Surrogate-model predictions

ML-r²SCAN+rVV10 predicts that YbPd(110) on Ag<sub>2</sub>BaSnS<sub>4</sub>(001) (remark: this method failed a lab check: work of separation) has a work of separation of 1.61 J/m².
ML-r²SCAN+rVV10 predicts that Sc<sub>3</sub>InN(110) on cubic CdSe(110) (remark: this method failed a lab check: work of separation) has a work of separation of 2.16 J/m².
ML-r²SCAN+rVV10 predicts that AlGaAs<sub>2</sub>(001) [zincblende (100)] on CuScO<sub>2</sub>(11-20) has a work of separation of 1.06 J/m².
ML-r²SCAN+rVV10 gives FeNi<sub>3</sub>(111) on Li<sub>2</sub>Se(111) (remark: this method failed a lab check: work of separation) a work of separation of 0.76 J/m².
ML-r²SCAN+rVV10 predicts that Ir(110) on Ag<sub>2</sub>GeS<sub>3</sub>(100) (remark: this method failed a lab check: work of separation) has a work of separation of 2.16 J/m².
ML-r²SCAN+rVV10 predicts that CdCN<sub>2</sub>(01-12) on NaInS<sub>2</sub>(10-14) has a work of separation of 0.46 J/m².
ML-r²SCAN+rVV10 gives R-3m Bi(01-12) on R-3m RbTbS2(10-14) (remark: this method failed a lab check: work of separation) a work of separation of 0.35 J/m².
ML-r²SCAN+rVV10 gives OsAs<sub>2</sub>(010) on HgCdO<sub>2</sub>(11-1) a work of separation of 0.94 J/m².
ML-r²SCAN+rVV10 gives YCuS<sub>2</sub>(100) on Sr<sub>3</sub>Sn<sub>2</sub>O<sub>7</sub>(100) a work of separation of 0.77 J/m².
ML-r²SCAN+rVV10 gives hexagonal La(0001) on CaCd<sub>2</sub>As<sub>2</sub>(0001) (remark: this method failed a lab check: work of separation) a work of separation of 1.82 J/m².
ML-r²SCAN+rVV10 gives Nb<sub>3</sub>Au(100) on monoclinic HfZrO<sub>4</sub>(001) [ferroelectric hafnia (100)] (remark: this method failed a lab check: work of separation) a work of separation of 2.7 J/m².
ML-r²SCAN+rVV10 predicts that Nb(110) in contact with VB(101) (remark: this method has passed no lab check, and failed one on pairs that react) has a work of separation of 4.67 J/m².
ML-r²SCAN+rVV10 gives TiIr<sub>3</sub>(100) on rhombohedral MoS<sub>2</sub>(0001) (remark: this method failed a lab check: work of separation) a work of separation of 2.05 J/m².
ML-r²SCAN+rVV10 predicts that PbCl<sub>2</sub>(100) on cubic HfO<sub>2</sub>(111) has a work of separation of 0.38 J/m².
ML-r²SCAN+rVV10 gives Pm-3n Mo3Ge(100) on Pnna GeAsSe(001) (remark: this method failed a lab check: work of separation) a work of separation of 2.29 J/m².
ML-r²SCAN+rVV10 gives Ta<sub>2</sub>C(10-10) on fcc Co(111) a work of separation of 5.21 J/m².
ML-r²SCAN+rVV10 gives TiRu(100) on Mg(10-10) a work of separation of 3.45 J/m².
ML-r²SCAN+rVV10 gives SrCO<sub>3</sub>(001) on Cu<sub>2</sub>O(110) a work of separation of 1.25 J/m².
ML-r²SCAN+rVV10 predicts that orthorhombic SrZrO<sub>3</sub>(001) on LiAlSi(110) has a work of separation of 1.72 J/m².
ML-r²SCAN+rVV10 gives Cu(111) on MgGeN<sub>2</sub>(100) (remark: this method failed a lab check: work of separation) a work of separation of 1.99 J/m².
ML-r²SCAN+rVV10 gives BaNiF<sub>6</sub>(11-20) on PbF<sub>2</sub>(111) a work of separation of 0.6 J/m².
ML-r²SCAN+rVV10 gives Pd<sub>3</sub>B(001) on KF(100) (remark: this method failed a lab check: work of separation) a work of separation of 0.41 J/m².
ML-r²SCAN+rVV10 gives TiN(001) in contact with TiO2-terminated BaTiO<sub>3</sub>(001) (remark: this method failed a lab check: a work of adhesion's change between two substrates) a work of separation of 1.8 J/m².
ML-r²SCAN+rVV10 predicts that Bi<sub>2</sub>Ir<sub>2</sub>O<sub>7</sub>(100) on RhF<sub>3</sub>(10-14) (remark: this method failed a lab check: work of separation) has a work of separation of 1.82 J/m².
ML-r²SCAN+rVV10 gives ZrTe<sub>3</sub>(001) on TmTl(110) a work of separation of 1.38 J/m².
ML-r²SCAN+rVV10 predicts that Fdd2 Y3Ge5(001) on Fm-3m ErSb(100) has a work of separation of 1.09 J/m².
ML-r²SCAN+rVV10 predicts that PbI<sub>2</sub>(0001) [4H polytype] on LaCuOSe(100) has a work of separation of 0.29 J/m².
ML-r²SCAN+rVV10 gives CuZn(110) in contact with VSi<sub>2</sub>(11−21) (remark: this method has passed no lab check, and failed one on pairs that react) a work of separation of 2.3 J/m².
ML-r²SCAN+rVV10 gives Ni<sub>3</sub>Si(110) on c-BN(110) (remark: this method failed a lab check: work of separation) a work of separation of 2.66 J/m².
ML-r²SCAN+rVV10 predicts that CrGeTe<sub>3</sub>(0001) on InGaO<sub>3</sub>(0001) has a work of separation of 0.34 J/m².
ML-r²SCAN+rVV10 gives Cu<sub>2</sub>S(100) on CuInS<sub>2</sub>(110) a work of separation of 0.66 J/m².
ML-r²SCAN+rVV10 predicts that LaBO<sub>3</sub>(101) on Sr<sub>3</sub>BiN(100) has a work of separation of 1.18 J/m².